Please note that all values here are machine-learned estimates of the indicated method's results, not actual calculations or measurements. Some random noise has been added.

For the Ag(001)/TaSi2(11-21) (C40 structure) interface with N at a dose of 2.6e14 cm^-2 (remark: this method has passed no lab check, and failed one on pairs that react), the relaxed film-substrate work of separation expected from ML-predicted r2SCAN+rVV10 is 1.7 J/m2.
The ML-predicted HSE06 prediction for the capture energy (drop in energy on adding one neutral interstitial to the neutral cluster) of the defect in Ge made by adding interstitial Al to a vacancy whose nearest neighbours include one S is 4.76 eV.
When the Ba(110)/Ni2Si(100) (Co2Si structure) junction incorporating F at an areal density of 11.6 nm^-2 (remark: this method has passed no lab check, and failed one on pairs that react) is treated with ML-predicted r2SCAN+rVV10, the interfacial work of separation (both surfaces relaxed, impurity retained by the one that binds it more strongly) is 2.3 J/m2.
The ML-predicted HSE06 value of the defect-pair binding energy for an adsorbed Ru atom with the N adatom as its nearest neighbour in monolayer WS2 (remark: all defects neutral) is 3.3 eV.
If you need the best-site segregation energy for TiSi on SiGe(110) with one In atom in place of a host Si atom at the interface (remark: an idealized interface), ML-predicted r2SCAN gives about -0.9 eV.
Within the ML-predicted r2SCAN approximation, the interfacial work of separation for ζ-Fe2N-type W2C(111) covered first with B at an areal density of 2.7 nm^-2 and then with RuAl(110) (remark: not checked against measurements) takes the value 3.60 J/m².
We consider a complex of Pt at an interstitial site and substitutional Ti on the Ga site at nearest-neighbour separation in zinc-blende GaAs, for which the ML-predicted HSE06 neutral complex binding energy is 0.96 eV.
Question: For the Pb(001)/TaN-ended ε-TaN-type TaN(11-21) boundary decorated with Cr at 3.8 atoms per nm² (remark: not checked against measurements), what is the work of separation (relaxed, with the impurity staying on whichever surface gives the lower energy) in ML-predicted r2SCAN? Answer: about 1.35 J/m2.
If you need the association energy (energy released on pairing, with all species neutral) for the nearest-neighbour pair of interstitial H and the V_O defect in rutile GeO2, ML-predicted HSE06 gives 1.3 eV.
